A fitted model's guesses for known or invented materials (not calculations).

When CsYSn24Ge4Sb4 in F-43m, No. 216 is calculated with ML-HSE06 hybrid DFT, the net spin moment is 0.000 Bohr magnetons per atom.
When C18H16Al2O4 in P21/c is calculated with ML-r2SCAN+rVV10 shifted to the HSE06 gap, the long-wavelength limit of the optical refractive index n_∞ is 1.80.
We ran ML-r2SCAN meta-GGA on Na5ReO4 in C2/c and found that its largest site-resolved magnetic moment is 0.72 μB.
When MgI in P4/nmm is calculated with ML-r2SCAN+rVV10, the largest principal value of ω_p is 4.11 eV.